According to ML-r2SCAN+rVV10 with HSE06 band edges, the Cmc21 Ge2ON2(110)/R-3m B6O(0001) interface has a valence offset (film less substrate) of -1.01 eV.

At the ML-r2SCAN+rVV10 with HSE06 band edges level, the Pnma PbCl2(001)/I-42d CuGaSe2(101) interface shows a valence offset (film less substrate) of -2.41 eV.

At the ML-r2SCAN+rVV10 with HSE06 band edges level, Pca21 PtGeSe(010) on P63cm YBO3(10-10) shows a valence offset (film less substrate) of 1.50 eV.

At the ML-r2SCAN+rVV10 with HSE06 band edges level, Pnma LaRhO3(110) on P-4m2 InGaAs2(001) [zincblende (100)] shows a valence offset (film less substrate) of -1.01 eV.

At the ML-r2SCAN+rVV10 with HSE06 band edges level, the P-3m1 Pr2O3(01-11)/I4/mmm Ca2ZnN2(001) interface (remark: 4f levels left out) shows a valence offset (film less substrate) of -2.62 eV.

At the ML-r2SCAN+rVV10 with HSE06 band edges level, the I-42d CuAlS2(101)/C2/c Li3TaO4(001) interface shows a valence offset (film less substrate) of 3.02 eV.

At the ML-r2SCAN+rVV10 with HSE06 band edges level, Pnma SrHfO3(010) on Fd-3m Si(110) shows a valence offset (film less substrate) of -3.41 eV.

At the ML-r2SCAN+rVV10 with HSE06 band edges level, the Pbcm CaNb2O4(010)/Fm-3m PbS(100) interface, fit 2 shows a valence offset (film less substrate) of 1.08 eV.

At the ML-r2SCAN+rVV10 with HSE06 band edges level, the R-3 SbI3(0001)/Cmcm Ta3N5(001) interface, fit 2 shows a valence offset (film less substrate) of -1.34 eV.

At the ML-r2SCAN+rVV10 with HSE06 band edges level, the P63mc CdBr2(0001) [4H polytype]/P-3m1 La2O2Se(0001) interface shows a valence offset (film less substrate) of -3.23 eV.

According to ML-r2SCAN+rVV10 with HSE06 band edges, the Fm-3m CaF2(111)/Pa-3 RuTe2(110) interface has a valence offset (film less substrate) of -4.70 eV.

According to ML-r2SCAN+rVV10 with HSE06 band edges, P4/nmm AgLaOS(001) on Fm-3m CaO(100) has a valence offset (film less substrate) of 1.35 eV.

At the ML-r2SCAN+rVV10 with HSE06 band edges level, Fm-3m SrO(100) on Pm-3m Ca3BiN(110) shows a valence offset (film less substrate) of -3.82 eV.

According to ML-r2SCAN+rVV10 with HSE06 band edges, the Fm-3m Na2O(110)/P63mc BeO(11-20) interface has a valence offset (film less substrate) of 1.17 eV.

At the ML-r2SCAN+rVV10 with HSE06 band edges level, the Pnma Cs2S(101)/P63/mmc WSe2(0001) interface shows a valence offset (film less substrate) of 0.66 eV.

According to ML-r2SCAN+rVV10 with HSE06 band edges, the Fm-3m KI(100)/I-42d AgAlTe2(101) interface has a valence offset (film less substrate) of -1.50 eV.

At the ML-r2SCAN+rVV10 with HSE06 band edges level, the Fm-3m CaS(100)/Pnna SnWO4(010) interface shows a valence offset (film less substrate) of -0.04 eV.

At the ML-r2SCAN+rVV10 with HSE06 band edges level, the Pnma Cd2GeAs4(001)/R-3m BaNiF6(10-10) interface shows a valence offset (film less substrate) of 3.38 eV.

At the ML-r2SCAN+rVV10 with HSE06 band edges level, Fdd2 Sr3As4(010) on I-42d ZnSiAs2(101) shows a valence offset (film less substrate) of 0.04 eV.

At the ML-r2SCAN+rVV10 with HSE06 band edges level, Pnma LaInO3(100) on I-42d CuInS2(110) shows a valence offset (film less substrate) of -1.94 eV.

According to ML-r2SCAN+rVV10 with HSE06 band edges, the P-3m1 MgI2(0001)/R-3m NaTmS2(0001) interface (remark: 4f levels left out) has a valence offset (film less substrate) of -2.90 eV.

According to ML-r2SCAN+rVV10 with HSE06 band edges, the F-43m CdSe(110)/Fddd Ag2SO4(011) interface, fit 2 has a valence offset (film less substrate) of 0.87 eV.

According to ML-r2SCAN+rVV10 with HSE06 band edges, the P63/mmc K3Bi(0001)/P3221 SiO2(10-10) interface has a valence offset (film less substrate) of 5.20 eV.

At the ML-r2SCAN+rVV10 with HSE06 band edges level, the I4/mmm K2HgO2(110)/P6322 BaAl2O4(10-10) interface, fit 2 shows a valence offset (film less substrate) of 0.74 eV.

At the ML-r2SCAN+rVV10 with HSE06 band edges level, the P63/mmc Mg3BN3(10-12)/P-4m2 InGaSb2(100) [zincblende (110)] interface shows a valence offset (film less substrate) of -1.53 eV.

According to ML-r2SCAN+rVV10 with HSE06 band edges, the Fm-3m Li3Sb(111)/C2/m BaBiO3(20-1) interface has a valence offset (film less substrate) of 0.68 eV.

According to ML-r2SCAN+rVV10 with HSE06 band edges, the I-42d ZnSnP2(110)/F-43m NdPdBi(110) interface, fit 2 (remark: 4f levels left out) has a valence offset (film less substrate) of -0.85 eV.

According to ML-r2SCAN+rVV10 with HSE06 band edges, the Pnma SnS(100)/R3m BaTiO3(11-20) interface has a valence offset (film less substrate) of 2.84 eV.

According to ML-r2SCAN+rVV10 with HSE06 band edges, the I41/amd Mg2NF(001)/Fd-3m Si(110) interface, fit 2 has a valence offset (film less substrate) of -1.50 eV.

According to ML-r2SCAN+rVV10 with HSE06 band edges, the Fm-3m Rb2SnCl6(110)/I41/amd TiO2(101) interface has a valence offset (film less substrate) of -0.11 eV.

At the ML-r2SCAN+rVV10 with HSE06 band edges level, F-43m ScNiSb(100) on P3221 SiO2(01-11) shows a valence offset (film less substrate) of 5.11 eV.

According to ML-r2SCAN+rVV10 with HSE06 band edges, the C2/m Sb2AsS2(20-1)/P-3m1 Ge2Sb2Te5(0001) interface has a valence offset (film less substrate) of 0.18 eV.